Estimated by a model fitted to DFT

Task: estimate the surrogate r2SCAN+rVV10 result for LaRh(111)/Dy(10-10).
Answer: work per unit area to separate the interface into two free surfaces 2 J/m2

Q: What does surrogate r2SCAN+rVV10 give for Mo(110)/Pd3S(001)?
A: The work per unit area to separate the interface into two free surfaces is 3.6 J/m2.

Q: What does surrogate r2SCAN+rVV10 give for SiO2(101) [P41212]/Fe2O3(0001)?
A: The work per unit area to separate the interface into two free surfaces is 1.2 J/m2.

Q: What does surrogate r2SCAN+rVV10 give for V3Si(100)/MgBr2(0001) (remark: this method failed a lab check: work of separation)?
A: The work per unit area to separate the interface into two free surfaces is 0.5 J/m2.

Task: estimate the surrogate r2SCAN+rVV10 result for Fe2B(001)/LiGa(111).
Answer: work per unit area to separate the interface into two free surfaces 2.2 J/m2

Task: estimate the surrogate r2SCAN+rVV10 result for V3Sb(100)/Bi2Se3(0001) (remark: this method failed a lab check: work of separation).
Answer: work per unit area to separate the interface into two free surfaces 2.1 J/m2

Task: estimate the surrogate r2SCAN+rVV10 result for NiO(100)/Sr3V2O8(01-15).
Answer: work per unit area to separate the interface into two free surfaces 1 J/m2

Q: What does surrogate r2SCAN+rVV10 give for P4/mbm V3B2(100) on I4/mmm Sm2O2Te(103) (remark: this method failed a lab check: work of separation)?
A: The work per unit area to separate the interface into two free surfaces is 2.3 J/m2.

Q: What does surrogate r2SCAN+rVV10 give for I4/mmm WSi2(001) on C2/m TaTe2(20-1)?
A: The work per unit area to separate the interface into two free surfaces is 0.9 J/m2.

Task: estimate the surrogate r2SCAN+rVV10 result for Nb(100)/AgAlTe2(110) (remark: this method failed a lab check: work of separation).
Answer: work per unit area to separate the interface into two free surfaces 2.4 J/m2

Q: What does surrogate r2SCAN+rVV10 give for Pb2O3(100)/Co3O4(110)?
A: The work per unit area to separate the interface into two free surfaces is 1.4 J/m2.

Q: What does surrogate r2SCAN+rVV10 give for Nb(100)/Ni3Si(100)?
A: The work per unit area to separate the interface into two free surfaces is 4.6 J/m2.